Surrogate-model predictions

Fm-3m Pt(100) on Cmcm Ta3N5(001) | ML-estimated r2SCAN+rVV10 (remark: this method failed a lab check: work of separation) | interfacial work of separation: 2.4 J m-2
Cmcm BaPd(010) on R-3m AgScO2(11-20) | ML-estimated r2SCAN+rVV10 (remark: this method failed a lab check: work of separation) | interfacial work of separation: 1.2 J m-2
NbAs (103)/LaRh (010) stack | ML-estimated r2SCAN+rVV10 | interfacial work of separation: 1.8 J m-2
SrSe (100)/hexagonal GaN (10-10) stack | ML-estimated r2SCAN+rVV10 | interfacial work of separation: 0.7 J m-2
Yb (111)/CdTe (100) stack | ML-estimated r2SCAN+rVV10 (remark: this method failed a lab check: work of separation) | interfacial work of separation: 1.2 J m-2
Ru (0001)/RuAs2 (010) stack | ML-estimated r2SCAN+rVV10 (remark: this method failed a lab check: work of separation) | interfacial work of separation: 3.1 J m-2
Sc2C (01-11)/Mo (110) stack | ML-estimated r2SCAN+rVV10 | interfacial work of separation: 3.6 J m-2
Nb2GaC (10-10)/CoSi2 (111) stack | ML-estimated r2SCAN+rVV10 | interfacial work of separation: 2.4 J m-2
RhTe (10-10)/Cu6Sn5 (001) stack | ML-estimated r2SCAN+rVV10 | interfacial work of separation: 1.3 J m-2
interface between Pt (111) and Zr-terminated CaZrO3 (010) (orthorhombic perovskite type) | ML-estimated r2SCAN+rVV10 (remark: this method failed a lab check: a work of adhesion's change between two substrates) | interfacial work of separation: 1.5 J m-2
Cu2CdSiTe4 (110)/LaYO3 (001) stack | ML-estimated r2SCAN+rVV10 | interfacial work of separation: 0.9 J m-2
Pa-3 PtAs2(100) on Pnma SrSnO3(010) | ML-estimated r2SCAN+rVV10 | interfacial work of separation: 1.5 J m-2
Sr2Nb2O7 (010)/Ca3SnO (110) stack | ML-estimated r2SCAN+rVV10 | interfacial work of separation: 1.2 J m-2
HfB2 (11-20)/ZnSnF6 (01-12) stack | ML-estimated r2SCAN+rVV10 (remark: this method failed a lab check: work of separation) | interfacial work of separation: 1.6 J m-2
Ni3C (10-14)/InSb (110) stack | ML-estimated r2SCAN+rVV10 (remark: this method failed a lab check: work of separation) | interfacial work of separation: 2.9 J m-2
R-3m KYS2(0001) on I4/mmm Ba2SnO4(001) | ML-estimated r2SCAN+rVV10 | interfacial work of separation: 0.4 J m-2
Hf5Te4 (110)/hexagonal GaN (11-20) stack | ML-estimated r2SCAN+rVV10 (remark: this method failed a lab check: work of separation) | interfacial work of separation: 1.3 J m-2
BaHI (001)/AgAlTe2 (101) stack | ML-estimated r2SCAN+rVV10 | interfacial work of separation: 0.2 J m-2
P42/mnm CoGa3(001) on Cmcm YGe3(010) | ML-estimated r2SCAN+rVV10 | interfacial work of separation: 2.5 J m-2
P6/mmm LaCu2(10-11) on Pnma SrRuO3(100) | ML-estimated r2SCAN+rVV10 | interfacial work of separation: 3.2 J m-2
NbPd3 (112)/Nb3Te (110) stack | ML-estimated r2SCAN+rVV10 | interfacial work of separation: 4.4 J m-2
Mo3Al2C (100)/FeBO3 (10-14) stack | ML-estimated r2SCAN+rVV10 (remark: this method failed a lab check: work of separation) | interfacial work of separation: 2 J m-2
V3Sb (110)/SrAs (10-10) stack | ML-estimated r2SCAN+rVV10 (remark: this method failed a lab check: work of separation) | interfacial work of separation: 2.6 J m-2
Fm-3m Co2MnSi(111) on P-3m1 Co2AlSi2(0001) | ML-estimated r2SCAN+rVV10 | interfacial work of separation: 5.5 J m-2